Machine-learning estimates for real and hypothetical materials (not simulated directly):

Task: estimate the ML-r2SCAN+rVV10 result for CuUIn₂S₄ (I-42m).
Answer: imaginary dielectric function ε_2 (interband only) at 1.25 eV 5.58

Task: estimate the ML-r2SCAN result for Ca₄Pt (Pm-3m).
Answer: imaginary dielectric function ε_2 (interband only) at 1.25 eV 21.8

Task: estimate the ML-r2SCAN result for Sc₉Al₄In₂Ag₉Mo₂ (Amm2).
Answer: imaginary dielectric function ε_2 (interband only) at 1.25 eV 30.8

Q: What does ML-r2SCAN give for Hf3Ti2Ni2 (C2/m)?
A: The imaginary dielectric function ε_2 (interband only) at 1.25 eV is 33.6.

Task: estimate the ML-r2SCAN result for Hf4BZn7 (I-4m2).
Answer: imaginary dielectric function ε_2 (interband only) at 1.25 eV 29.5

Task: estimate the ML-r2SCAN result for Ba₆Zr₄Zn₁₆Ag₁₁Ge₃ (P4₂/mcm).
Answer: imaginary dielectric function ε_2 (interband only) at 1.25 eV 29.9

Task: estimate the ML-r2SCAN result for TaNb₂Mo₃ (P4/mmm).
Answer: imaginary dielectric function ε_2 (interband only) at 1.25 eV 27.9

Task: estimate the ML-r2SCAN+rVV10 result for PdSiTe₄ (C2/m).
Answer: imaginary dielectric function ε_2 (interband only) at 1.25 eV 36.0